{"compound": "SrMn7N10", "space_group": "Pc, #7", "method": "ML-PBEsol", "estimated VBM–CBM gap [eV]": 0.00}
{"compound": "LaB2C", "space_group": "Pbam", "method": "ML-r2SCAN", "estimated VBM–CBM gap [eV]": 0.00}
{"compound": "Hf2As2Te", "space_group": "R-3m", "method": "ML-r²SCAN+rVV10", "estimated VBM–CBM gap [eV]": 0.00}
{"compound": "SrCaPbS2O2", "space_group": "P2/m, #10", "method": "ML-r2SCAN", "estimated VBM–CBM gap [eV]": 1.21}